Estimates for ideal, clean interfaces

At the ML-predicted r2SCAN+rVV10 level, hexagonal Dy (10-10) grown on tetragonal TiAl (101) shows a work of interfacial separation of 2.52 J/m2.

At the ML-predicted r2SCAN+rVV10 level, P4/mbm V3B2(110) on Fm-3m Pt(100) shows a work of interfacial separation of 6.4 J/m2.

According to ML-predicted r2SCAN+rVV10, cubic K₂Pt (110) grown on C-type Gd₂O₃ (110) has a work of interfacial separation of 1.49 J/m2.

According to ML-predicted r2SCAN+rVV10, orthorhombic GeS (100) grown on cubic C (111) has a work of interfacial separation of 2.71 J/m2.

At the ML-predicted r2SCAN+rVV10 level, Fm-3m VH2(110) on I41md NbAs(001) shows a work of interfacial separation of 3.59 J/m2.

According to ML-predicted r2SCAN+rVV10, C2/m NbSb2(20-1) on R-3 Mo3Te4(10-11) has a work of interfacial separation of 0.69 J/m2.

At the ML-predicted r2SCAN+rVV10 level, P6/mmm BaAg5(0001) on Fm-3m Al(111) shows a work of interfacial separation of 1.88 J/m2.

According to ML-predicted r2SCAN+rVV10, cubic LuRh₂ (110) grown on TaN (10-10) [P-6m2] has a work of interfacial separation of 2.86 J/m2.

At the ML-predicted r2SCAN+rVV10 level, tetragonal MgSiAs₂ (001) grown on cubic TiCoSb (100) shows a work of interfacial separation of 2.26 J/m2.

According to ML-predicted r2SCAN+rVV10, Pm-3m LiTl(110) on F-43m BeS(110) (remark: this method failed a lab check: work of separation) has a work of interfacial separation of 0.69 J/m2.

According to ML-predicted r2SCAN+rVV10, Pm-3m LiTl(111) on P-3m1 CaCd2Sb2(10-11) (remark: this method failed a lab check: work of separation) has a work of interfacial separation of 0.89 J/m2.

At the ML-predicted r2SCAN+rVV10 level, cubic NiMnSb (111) grown on hexagonal Nb₂GaC (0001) shows a work of interfacial separation of 3.75 J/m2.